Neural-network predictions (not simulated directly)

At the ML-r²SCAN level, La21Al23Ga6Sn2 (R-3, rhombohedral) shows an absorption of a small sphere in water (700 to 1350 nm) of 4.2 μm²/μm³. At the ML-r²SCAN level, CaAuGa6 (P4/mmm, tetragonal) shows an absorption of a small sphere in water (700 to 1350 nm) of 4.5 μm²/μm³. According to ML-r²SCAN, Y2Ni2Ag3 (P4/m) has an absorption of a small sphere in water (700 to 1350 nm) of 5.3 μm²/μm³. At the ML-r²SCAN level, Pd2Au5In5 (C2/m, monoclinic) shows an absorption of a small sphere in water (700 to 1350 nm) of 2.7 μm²/μm³. At the ML-r²SCAN level, Mn2Pd5Cu (I4/mmm) shows an absorption of a small sphere in water (700 to 1350 nm) of 5.7 μm²/μm³. At the ML-r²SCAN level, La2Fe5Sn8Au3 (I4mm) shows an absorption of a small sphere in water (700 to 1350 nm) of 4.6 μm²/μm³. According to ML-r²SCAN, DyPdCu4 (F-43m, cubic) has an absorption of a small sphere in water (700 to 1350 nm) of 6.2 μm²/μm³. At the ML-r²SCAN level, CaMg2Si2Pt25 (Pm-3m, cubic) shows an absorption of a small sphere in water (700 to 1350 nm) of 3.7 μm²/μm³. According to ML-r2SCAN+rVV10, Cu2HgRuSe4 (R-3m, rhombohedral) has an absorption of a small sphere in water (700 to 1350 nm) of 6.0 μm²/μm³. According to ML-r²SCAN, Ca5La2Ni6Au4 (P-4m2) has an absorption of a small sphere in water (700 to 1350 nm) of 5.6 μm²/μm³. According to ML-r2SCAN+rVV10, Ba3Sr6Al3InN4 (Cm, monoclinic) has an absorption of a small sphere in water (700 to 1350 nm) of 7.9 μm²/μm³. At the ML-r2SCAN+rVV10 level, SrLa3Sb4 (Cmmm, orthorhombic) shows an absorption of a small sphere in water (700 to 1350 nm) of 10 μm²/μm³. According to ML-r²SCAN, Ca6Zr6Ir3Ru2Rh (P1, triclinic) has an absorption of a small sphere in water (700 to 1350 nm) of 6.5 μm²/μm³. According to ML-r²SCAN, Y3MnCo (Pm-3m, cubic) has an absorption of a small sphere in water (700 to 1350 nm) of 6.0 μm²/μm³. At the ML-r²SCAN level, BaCo2As (P4/mmm) shows an absorption of a small sphere in water (700 to 1350 nm) of 6.1 μm²/μm³. At the ML-r²SCAN level, Ti3Re2Mo3 (Immm) shows an absorption of a small sphere in water (700 to 1350 nm) of 4.1 μm²/μm³. According to ML-r²SCAN, ZrSbBi (Fddd, orthorhombic) has an absorption of a small sphere in water (700 to 1350 nm) of 3.6 μm²/μm³. According to ML-r²SCAN, CaCo4N4 (I4/m, tetragonal) has an absorption of a small sphere in water (700 to 1350 nm) of 4.7 μm²/μm³. According to ML-r²SCAN, BaSc5Ag6 (Immm, orthorhombic) has an absorption of a small sphere in water (700 to 1350 nm) of 10 μm²/μm³. According to ML-r2SCAN+rVV10, Pd2Se3 (C2/c) has an absorption of a small sphere in water (700 to 1350 nm) of 4.9 μm²/μm³. According to ML-r²SCAN, ZrPdSb (P-62m, hexagonal) has an absorption of a small sphere in water (700 to 1350 nm) of 5.2 μm²/μm³. At the ML-r²SCAN level, V8Mo4Cr (P1) shows an absorption of a small sphere in water (700 to 1350 nm) of 3.7 μm²/μm³. According to ML-r²SCAN, BaRhGa4 (Pmma, orthorhombic) has an absorption of a small sphere in water (700 to 1350 nm) of 5.4 μm²/μm³. According to ML-r²SCAN, ZrV2P (I4/mcm, tetragonal) has an absorption of a small sphere in water (700 to 1350 nm) of 4.1 μm²/μm³.